Estimates, from a fitted model

Each compound, then its ML-estimated volume modulus [gigapascals]
lithium titanium oxide Li0.13Ti0.87O2 is 153
GdPd2.4Pt0.6B0.44 is 152
chromium gallium carbide Cr2Ga2C is 135
KCdZn2F7 (Fd-3m) is 72
ytterbium thallium oxide YbTlO3 is 150
CeGeO4 (I41/amd) is 165
TiAsO4 is 78
strontium tantalum oxide Sr2Ta3O9 is 162
zinc mercury bismuth telluride ZnHgBi2Te5 is 33.5
Co0.0296Zn0.7104Fe0.18Mg0.08Al2O4 is 212
samarium iodide SmI is 33.7
silver ruthenium oxide Ag2RuO3 (P21/m, no. 11) is 112
Lu4S3N2 is 85
Zr2.86N3.6O0.4 is 219
Pb6Ru6AgMgHf is 119
Zn2Li2Te3O9 is 39.3
Al0.539Ta3Te2.4S1.6 is 75
Y6Ni2.52Al0.48 (Immm) is 56
WS1.2Se0.8 is 56
lead magnesium tantalum oxide Pb3MgTa2O9 is 111
RuB3O6 is 208
Li2CdFe4 is 85
calcium erbium sulfide Ca4Er6S13 is 66
terbium trihydride (TbH3) is 85
Cr-Co-Ce compound CrCoCe is 92
ZrP2Mo4 is 234
BrCr is 25.5
potassium manganese oxide KMn2O4 is 85
Ir-Ni compound IrNi is 275
lanthanum nickel iron oxide La2Ni0.99Fe0.01O4.13 (I4/mmm, no. 139) is 136
Ti3Se5 is 58
CuZnSCl2O3 is 26.4